Task: estimate the ML-r2SCAN meta-GGA result for KAl12Co6Cu2Sb3 (P31m).
Answer: root mean square (RMS) electron velocity on the Fermi surface 5.12 ×10⁵ m/s

Q: What does ML-r2SCAN meta-GGA give for Sc6InAl (P4/mmm)?
A: The root mean square (RMS) electron velocity on the Fermi surface is 2.99 ×10⁵ m/s.

Task: estimate the ML-r2SCAN meta-GGA result for monoclinic Y4Rh4Al (C2/m, no. 12).
Answer: root mean square (RMS) electron velocity on the Fermi surface 3.82 ×10⁵ m/s

Task: estimate the ML-r2SCAN meta-GGA result for cubic YInZnSn (F-43m, no. 216).
Answer: root mean square (RMS) electron velocity on the Fermi surface 9.1 ×10⁵ m/s

Task: estimate the ML-r2SCAN meta-GGA result for monoclinic MgCu8Sn7Au23 (Pm, no. 6).
Answer: root mean square (RMS) electron velocity on the Fermi surface 7.75 ×10⁵ m/s

Task: estimate the ML-r2SCAN meta-GGA result for cubic Ho4CoCd (F-43m, no. 216).
Answer: root mean square (RMS) electron velocity on the Fermi surface 1.73 ×10⁵ m/s

Q: What does ML-r2SCAN meta-GGA give for SrZrAl (Pnma)?
A: The root mean square (RMS) electron velocity on the Fermi surface is 2.62 ×10⁵ m/s.

Task: estimate the ML-r2SCAN meta-GGA result for Ni6Ge3Pt2Au6 (I-4m2).
Answer: root mean square (RMS) electron velocity on the Fermi surface 4.62 ×10⁵ m/s

Task: estimate the ML-r2SCAN meta-GGA result for Zn3Ge3Al (C2/m).
Answer: root mean square (RMS) electron velocity on the Fermi surface 6.83 ×10⁵ m/s

Task: estimate the ML-r2SCAN meta-GGA result for Ta3WV2 (P4/mmm).
Answer: root mean square (RMS) electron velocity on the Fermi surface 3.23 ×10⁵ m/s

Q: What does ML-r2SCAN meta-GGA give for monoclinic Co3Ir (P2/m, no. 10)?
A: The root mean square (RMS) electron velocity on the Fermi surface is 4.51 ×10⁵ m/s.

Task: estimate the ML-r2SCAN meta-GGA result for tetragonal Cu4Au5Ge (P4/mmm, no. 123).
Answer: root mean square (RMS) electron velocity on the Fermi surface 9.8 ×10⁵ m/s

Q: What does ML-r2SCAN meta-GGA give for tetragonal Y6P2AuO2 (I4/mmm, no. 139)?
A: The root mean square (RMS) electron velocity on the Fermi surface is 3.27 ×10⁵ m/s.

Q: What does ML-r2SCAN meta-GGA give for La2MgCu4Hg3 (P-4m2)?
A: The root mean square (RMS) electron velocity on the Fermi surface is 5.11 ×10⁵ m/s.

Task: estimate the ML-r²SCAN+rVV10 result for NpAs (Fm-3m).
Answer: root mean square (RMS) electron velocity on the Fermi surface 4.63 ×10⁵ m/s

Q: What does ML-r2SCAN meta-GGA give for tetragonal Ca2PdIr3Ge4 (P-4m2, no. 115)?
A: The root mean square (RMS) electron velocity on the Fermi surface is 4.22 ×10⁵ m/s.

Task: estimate the ML-r2SCAN meta-GGA result for tetragonal Zr10Zn5Co9Pt3 (P4/mmm, no. 123).
Answer: root mean square (RMS) electron velocity on the Fermi surface 2.86 ×10⁵ m/s

Task: estimate the ML-r²SCAN+rVV10 result for ZrP2Se (Pm).
Answer: root mean square (RMS) electron velocity on the Fermi surface 2.70 ×10⁵ m/s

Q: What does ML-r2SCAN meta-GGA give for tetragonal V5Mn4Ir (P4/mmm, no. 123)?
A: The root mean square (RMS) electron velocity on the Fermi surface is 3.58 ×10⁵ m/s.

Task: estimate the ML-r2SCAN meta-GGA result for tetragonal Pd3CuAu4 (I4/mmm, no. 139).
Answer: root mean square (RMS) electron velocity on the Fermi surface 7.9 ×10⁵ m/s

Q: What does ML-r2SCAN meta-GGA give for tetragonal GdRh2YSb (P4/nmm, no. 129)?
A: The root mean square (RMS) electron velocity on the Fermi surface is 3.72 ×10⁵ m/s.

Q: What does ML-r2SCAN meta-GGA give for monoclinic CuSc (C2/m, no. 12)?
A: The root mean square (RMS) electron velocity on the Fermi surface is 3.18 ×10⁵ m/s.

Task: estimate the ML-r²SCAN+U result for AmFe4Cu4NiO14 (R-3m).
Answer: root mean square (RMS) electron velocity on the Fermi surface 1.26 ×10⁵ m/s

Q: What does ML-r2SCAN meta-GGA give for monoclinic MnPd6Pt2 (C2/m, no. 12)?
A: The root mean square (RMS) electron velocity on the Fermi surface is 2.74 ×10⁵ m/s.